# Surrogate-model predictions for materials that may not exist (not simulated directly)

[ML-r2SCAN] LaAg₈Pd₃Pt₂Rh (No. 6): formation energy = -0.19 eV/atom
[ML-r²SCAN+rVV10 with HSE06 band edges] R3̄m GeSb₂Te₄ (0001) covered by P2₁/c MoO₂ (010) (remark: this method failed a lab check): electron barrier = 0.50 eV